Compound  Symmetry  Method  Ideal PCE at 0.5 μm absorber thickness (direct transitions only) [%]
NpAsO6  C2/m  ML-r2SCAN shifted to the HSE06 gap  2